Rough figures, taken from calculations and perturbed at random

At the approximate r2SCAN level, S migration by the vacancy mechanism in InP (space group F-43m) (zinc-blende, on P's site, paired with a vacancy of P, charge +2) (remark: The guest and the vacancy have formal charges of one sign, so they may repel, and be kept together only by the definition) shows a migration barrier (in all three dimensions) of 2.31 eV.
According to approximate r2SCAN, interstitial Cu atoms in charge state +1 in BN (hexagonal) (remark: The lowest form's or the saddle's largest moves, in the smaller cell and then in HSE06, add up to over 0.8 Å, so HSE06's value is less sure) has a kinetic barrier to long-range diffusion (within the (0 0 1) plane) of 0.25 eV.